Estimates, from a fitted model

Table. ML-estimated bulk modulus K [GPa].
Au6Fe3S16Sn2 | 36.8
Tb2MgTiO6 | 159
Fe3Mn4O12(NbO3) | 181
Fe(TaO3)3 | 199
Zr2RhN (P63/mmc) | 187
NaRb3H4 (sodium rubidium hydride) | 12.2
Ti0.7Zr0.3O2 (titanium zirconium oxide) | 173
SnSiO4 | 133
Cu4GeP8 | 89
CsTi2S4 (cesium titanium sulfide) | 37.5
Sb0.98Sn0.02 | 40.0
LiSmSn | 55
Na2Sr2Mg4ScF17 | 70
Cd3CoSb2P | 64
Zn0.74Fe0.153Cr0.027Mg0.08Nd1.99O4 | 137
PdMn2 intermetallic | 108
EuIr2 intermetallic | 174
Zn0.96Cu0.03Ca0.009Sr0.001CO3 | 124
Co3Ge (cobalt germanide) | 192
In2Rh2O7 (indium rhodium oxide) (Fd-3m, cubic) | 213
In3MoPd2Pt intermetallic | 142
ZrB (zirconium boride) | 175
Ni3N2 (nickel nitride) (Ia-3, cubic) | 210
MnIrO4 (manganese iridium oxide) | 268
Ca0.12Fe0.47Al1.881Mn2.43Si3Ga0.099O12 (Ia-3d, cubic) | 177
Zr3Re15Si5B6 | 305
Al2Se2O7 | 48.0
CaSnF4 (calcium tin fluoride) | 35.7
FeH2 (iron hydride) | 117
NaOs4Sb12 | 106
YbAg2Ge2 (ytterbium silver germanide) | 79
Co0.64Fe0.36B (cobalt iron boride) | 268